Estimated by a model fitted to DFT

tetragonal Zr<sub>3</sub>Te(110) deposited on hexagonal Ru(10-10); estimated r²SCAN+rVV10; work of separation: 5.2 J/m²
cubic VH<sub>2</sub>(111) deposited on trigonal Ta<sub>2</sub>C(0001); estimated r²SCAN+rVV10; work of separation: 5 J/m²
cubic Laves phase PrPt<sub>2</sub>(111) deposited on cubic K<sub>2</sub>Se(111); estimated r²SCAN+rVV10 (remark: this method failed a lab check: work of separation); work of separation: 1.1 J/m²
fcc Pd(111) deposited on anti-ThCr2Si2-type Gd<sub>2</sub>BiO<sub>2</sub>(001); estimated r²SCAN+rVV10; work of separation: 3.7 J/m²
hexagonal YGa<sub>2</sub>(11-20) deposited on WC-type MoP(10-11); estimated r²SCAN+rVV10; work of separation: 3 J/m²
cubic CoSi<sub>2</sub>(111) deposited on monoclinic Hf<sub>2</sub>Te(001); estimated r²SCAN+rVV10; work of separation: 1.6 J/m²
rock-salt HgPo(100) deposited on cubic NiAl(110); estimated r²SCAN+rVV10; work of separation: 1.5 J/m²
trigonal IrGe<sub>4</sub>(10-11) deposited on monoclinic Ni<sub>3</sub>Sn<sub>4</sub>(001); estimated r²SCAN+rVV10; work of separation: 1.7 J/m²
cubic VH<sub>2</sub>(111) deposited on tetragonal CuGaS<sub>2</sub>(101); estimated r²SCAN+rVV10 (remark: this method failed a lab check: work of separation); work of separation: 1 J/m²
monoclinic TaSb<sub>2</sub>(001) deposited on orthorhombic AlInN<sub>2</sub>(100) [wurtzite (11-20)]; estimated r²SCAN+rVV10 (remark: this method failed a lab check: work of separation); work of separation: 2.5 J/m²
cubic PtSn<sub>2</sub>(111) deposited on cubic SrF<sub>2</sub>(110); estimated r²SCAN+rVV10 (remark: this method failed a lab check: work of separation); work of separation: 0.4 J/m²
R-3 CrGeTe3(0001) on R-3m NaHoS2(0001); estimated r²SCAN+rVV10; work of separation: 0.3 J/m²
tetragonal Ti<sub>5</sub>Se<sub>4</sub>(110) deposited on cubic YN(100); estimated r²SCAN+rVV10 (remark: this method failed a lab check: work of separation); work of separation: 1.3 J/m²
I4/mcm Cr5B3(001) on Fm-3m ThN(100); estimated r²SCAN+rVV10; work of separation: 4.1 J/m²
Pm-3m MgAu(110) on I4/mmm In(101); estimated r²SCAN+rVV10; work of separation: 1.4 J/m²
fcc Al(110) deposited on α-NdB<sub>3</sub>O<sub>6</sub>(10-1); estimated r²SCAN+rVV10 (remark: this method failed a lab check: work of separation); work of separation: 0.7 J/m²
Cmcm ScGe2(010) on Pbcn FeAl3Si2(001); estimated r²SCAN+rVV10; work of separation: 2.4 J/m²
hexagonal WC(10-11) deposited on orthorhombic MoP<sub>2</sub>(010); estimated r²SCAN+rVV10; work of separation: 2.7 J/m²
monoclinic Nb<sub>6</sub>C<sub>5</sub>(110) deposited on hexagonal TaSi<sub>2</sub>(0001); estimated r²SCAN+rVV10; work of separation: 3.5 J/m²
rhombohedral Ni<sub>3</sub>Se<sub>2</sub>(11-20) deposited on orthorhombic Fe<sub>3</sub>Al<sub>2</sub>Si<sub>4</sub>(010); estimated r²SCAN+rVV10; work of separation: 3.8 J/m²
Pm-3m Ti3AlC(100) on P-43m Cu3TaSe4(100); estimated r²SCAN+rVV10 (remark: this method failed a lab check: work of separation); work of separation: 1.5 J/m²
tetragonal W<sub>2</sub>B(211) deposited on cubic Ar(100); estimated r²SCAN+rVV10 (remark: this method failed a lab check: work of separation); work of separation: 0.2 J/m²
Si-terminated A15-structured Mo<sub>3</sub>Si(110)/La(111) interface; estimated r²SCAN+rVV10 (remark: this method has passed no lab check, and failed one on pairs that react); work of separation: 2.9 J/m²
hexagonal ScB<sub>2</sub>(10-11) deposited on hexagonal Ru(0001); estimated r²SCAN+rVV10; work of separation: 4.1 J/m²